the Ga$_4$ZnTi$_5$ (110) surface (space group #123) was studied in ML-r2SCAN, where its ΔE_F* (r2SCAN) equals -2.0 eV.